Estimates for ideal, clean interfaces

tetragonal MoSi2(001) on a cubic CdSe(110) substrate | surrogate r2SCAN+rVV10 (remark: this method failed a lab check: work of separation) | ideal work of separation (W_sep) 0.92 J m-2
P4/mbm Mo3B2(110) on P-3m1 MgI2(0001) | surrogate r2SCAN+rVV10 (remark: this method failed a lab check: work of separation) | ideal work of separation (W_sep) 0.37 J m-2
Pm-3m HoTl(110) on Pca21 HfO2(100) | surrogate r2SCAN+rVV10 (remark: this method failed a lab check: work of separation) | ideal work of separation (W_sep) 1.71 J m-2
film of Pd(111) on ZrC(110) (rock salt type) | surrogate r2SCAN+rVV10 (remark: this method has passed no lab check, and failed one on pairs that react) | separation work 4.5 J m-2
cubic ZrO2(110) on an InSe(0001) [P-6m2] substrate | surrogate r2SCAN+rVV10 | ideal work of separation (W_sep) 0.47 J m-2
cubic BaMoO3(111) on a hexagonal ScB2(0001) substrate | surrogate r2SCAN+rVV10 | ideal work of separation (W_sep) 5.92 J m-2
Al3Sc(111) on C-ended Ti3AlC(001) (antiperovskite structure) | surrogate r2SCAN+rVV10 (remark: this method has passed no lab check, and failed one on pairs that react) | separation work 2.69 J m-2
C2/m TiO(20-1) on P213 RhSi(100) | surrogate r2SCAN+rVV10 | ideal work of separation (W_sep) 2.58 J m-2
hexagonal Co(0001) on a cubic Pd(111) substrate | surrogate r2SCAN+rVV10 | ideal work of separation (W_sep) 3.87 J m-2
cubic MgCu2(110) on a cubic TaC(100) substrate | surrogate r2SCAN+rVV10 | ideal work of separation (W_sep) 2.44 J m-2
monoclinic Ca3WO6(001) on an orthorhombic InGaN2(100) [wurtzite (11-20)] substrate | surrogate r2SCAN+rVV10 | ideal work of separation (W_sep) 2.3 J m-2
hexagonal Ta5N6(0001) on a cubic YbIn(111) substrate | surrogate r2SCAN+rVV10 | ideal work of separation (W_sep) 2.8 J m-2
trigonal MgCl2(0001) on a trigonal SrMg2Bi2(0001) substrate | surrogate r2SCAN+rVV10 | ideal work of separation (W_sep) 0.18 J m-2
InSe(0001) [P63/mmc] on an orthorhombic Ag3PSe4(010) substrate | surrogate r2SCAN+rVV10 | ideal work of separation (W_sep) 0.26 J m-2
cubic YbPd(111) on a hexagonal NbB2(0001) substrate | surrogate r2SCAN+rVV10 | ideal work of separation (W_sep) 3.74 J m-2
hexagonal WC(10-11) on a cubic YPt3(111) substrate | surrogate r2SCAN+rVV10 | ideal work of separation (W_sep) 3.79 J m-2